{"compound": "Sr3Ca4PdS4O5", "space_group": "Pbam, no. 55", "system": "F substituting for S", "method": "ML-DD-RSH-CAM", "remark": "further charges may be stable", "transition level above valence band (+1/0) [eV]": 1.36}
{"compound": "CsSrRhF6", "space_group": "Imma, no. 74", "method": "ML-DFT (r2SCAN)", "predicted band gap [eV]": 1.53}
{"compound": "RbBO2", "space_group": "P2_1/c, no. 14", "method": "ML-hybrid DFT (HSE06)", "predicted band gap [eV]": 5.74}
{"compound": "amorphous Si0.4Ta0.26Y0.23Al0.11O1.96", "method": "ML-hybrid DFT (HSE06)", "remark": "a learned potential made the glass", "predicted gap with tail states [eV]": 5.20}
{"compound": "Ba0.5Ca0.5Zr0.5Hf0.5O3/BaSn0.75Zr0.25O3 heterostructure, pseudomorphic on LaScO3(001)", "method": "an ML model of a dielectric-dependent hybrid+SOC", "remark": "this method failed a lab check", "electron barrier from the first layer into the second [eV]": -1.01}
{"compound": "PtSb2S4", "space_group": "I4cm, no. 108", "system": "(101)-oriented surface, from the bulk band edges", "method": "ML-DFT (r2SCAN)", "ionization energy [eV]": 5.32}
{"compound": "BaMg(CO3)2", "space_group": "R-3c, no. 167", "system": "Mn substituting for Mg", "method": "ML-hybrid DFT (HSE06)", "remark": "further charges may be stable", "transition level above valence band (+1/0) [eV]": 1.69}
{"compound": "C14H20N2S2", "space_group": "P-1, no. 2", "system": "(10-1)-oriented surface, from the bulk band edges", "method": "ML-hybrid DFT (HSE06)", "ionization energy [eV]": 5.41}